# ML estimates for materials that may not exist (not simulated directly)

hexagonal Rb2LiP (P6_3/mmc, hexagonal), temp. 300 K by ML-r²SCAN+rVV10 → lattice thermal conductivity κ_l in the absence of isotopic disorder 1.60 W/m-K
monoclinic Sr5As2S2 (P2_1/c, monoclinic), temp. 300 K by ML-r2SCAN → lattice thermal conductivity κ_l in the absence of isotopic disorder 1.42 W/m-K
hexagonal AgYO2 (P6_3/mmc, hexagonal) by ML-r2SCAN → r2SCAN-BTE orientationally averaged lattice thermal conductivity at 300 K in the isotopically pure limit 18.5 W/m-K
triclinic Gd2MgGa3PtO10 (P-1, triclinic), temp. 300 K by ML-r2SCAN → lattice thermal conductivity κ_l in the absence of isotopic disorder 5.9 W/m-K
triclinic SrScCu3SnSe6 (P-1, triclinic), temp. 300 K by ML-r²SCAN+rVV10 → lattice thermal conductivity κ_l in the absence of isotopic disorder 0.91 W/m-K
monoclinic SrFePF (Cm, monoclinic), temp. 300 K by ML-r2SCAN → lattice thermal conductivity κ_l in the absence of isotopic disorder 7.0 W/m-K
tetragonal Li4NpO5 (I4/m, tetragonal), temp. 300 K by ML-r2SCAN → lattice thermal conductivity κ_l in the absence of isotopic disorder 5.0 W/m-K
tetragonal HgBeS2 (I-42d, tetragonal) by ML-r2SCAN → r2SCAN-BTE orientationally averaged lattice thermal conductivity at 300 K in the isotopically pure limit 1.89 W/m-K
tetragonal Na5PaO5 (P4/n, tetragonal), temp. 300 K by ML-r2SCAN → lattice thermal conductivity κ_l in the absence of isotopic disorder 3.8 W/m-K
orthorhombic Na2UWO7 (Ama2, orthorhombic), temp. 300 K by ML-r2SCAN → lattice thermal conductivity κ_l in the absence of isotopic disorder 1.31 W/m-K
cubic LuTaO4 (Fm-3m, cubic) by ML-r2SCAN → r2SCAN-BTE orientationally averaged lattice thermal conductivity at 300 K in the isotopically pure limit 4.0 W/m-K
BeF2 (Ibam), at 300 K by ML-r²SCAN+rVV10 → lattice thermal conductivity κ_l in the absence of isotopic disorder 6.7 W/m-K
triclinic Na4PuSc3Te4S4 (P-1, triclinic), temperature: 300 by ML-r2SCAN → r2SCAN-BTE orientationally averaged lattice thermal conductivity at 300 K in the isotopically pure limit 1.54 W/m-K
GaIr3HfSe8 (R3m), at 300 K by ML-r2SCAN → lattice thermal conductivity κ_l in the absence of isotopic disorder 6.3 W/m-K
HgCd2MgSe4 (I-42m) by ML-r²SCAN+rVV10 → r2SCAN-BTE orientationally averaged lattice thermal conductivity at 300 K in the isotopically pure limit 1.35 W/m-K
monoclinic Mg3SrO4 (P2/m, monoclinic), temp. 300 K by ML-r²SCAN+U → lattice thermal conductivity κ_l in the absence of isotopic disorder 5.0 W/m-K
orthorhombic Ra2SrLi2Pb4Se8 (Immm, orthorhombic), temp. 300 K by ML-r²SCAN+rVV10 → lattice thermal conductivity κ_l in the absence of isotopic disorder 0.88 W/m-K
rhombohedral BeHfF6 (R-3, rhombohedral), temp. 300 K by ML-r²SCAN+U → lattice thermal conductivity κ_l in the absence of isotopic disorder 2.57 W/m-K
Ga4V2O9 (R3), at 300 K by ML-r2SCAN → lattice thermal conductivity κ_l in the absence of isotopic disorder 5.9 W/m-K
cubic Mg6Se7 (I2_13, cubic), temp. 300 K by ML-r²SCAN+rVV10 → lattice thermal conductivity κ_l in the absence of isotopic disorder 1.80 W/m-K
orthorhombic Sc3Ge6SbTe12 (Cmmm, orthorhombic) by ML-r2SCAN → r2SCAN-BTE orientationally averaged lattice thermal conductivity at 300 K in the isotopically pure limit 1.44 W/m-K
tetragonal Be2SiO4 (I-4, tetragonal), temperature: 300 by ML-r2SCAN → r2SCAN-BTE orientationally averaged lattice thermal conductivity at 300 K in the isotopically pure limit 93 W/m-K
rhombohedral SrSnN2 (R-3m, rhombohedral), temperature: 300 by ML-r2SCAN → r2SCAN-BTE orientationally averaged lattice thermal conductivity at 300 K in the isotopically pure limit 8.6 W/m-K
orthorhombic Ga2GeS4 (Cccm, orthorhombic), temp. 300 K by ML-r2SCAN → lattice thermal conductivity κ_l in the absence of isotopic disorder 1.41 W/m-K